Q: What does ML-r²SCAN+rVV10 give for Zn3SnTe5 (P1)?
A: The shear modulus is 20.0 GPa.

Q: What does ML-r²SCAN give for Sc3AsSi (I4/mcm)?
A: The shear modulus is 56 GPa.

Task: estimate the ML-r²SCAN+U result for Mg4Sn2Mo3O15 (Imma).
Answer: shear modulus 46.9 GPa

Task: estimate the ML-r²SCAN+U result for YCo15InSi15O48 (P1).
Answer: shear modulus 42.5 GPa

Task: estimate the ML-r²SCAN+U result for ScTiSbO6 (P42nm).
Answer: shear modulus 105 GPa

Task: estimate the ML-r²SCAN+rVV10 result for C14H12N2O2 (Pc).
Answer: shear modulus 6.1 GPa

Task: estimate the ML-r²SCAN+rVV10 result for Nb3Sb2W3N2 (R3m).
Answer: shear modulus 81 GPa

Task: estimate the ML-r²SCAN result for CaAu2Ge2Ga (P-3m1).
Answer: shear modulus 18.7 GPa

Q: What does ML-r²SCAN+U give for MoSbO3 (P3m1)?
A: The shear modulus is 27.9 GPa.

Q: What does ML-r²SCAN give for Ta5S8 (P-1)?
A: The shear modulus is 56 GPa.

Task: estimate the ML-r²SCAN result for KCuAu2S2 (C2/m).
Answer: shear modulus 7.7 GPa

Task: estimate the ML-r²SCAN+rVV10 result for Zr2AlN (P63/mmc).
Answer: shear modulus 106 GPa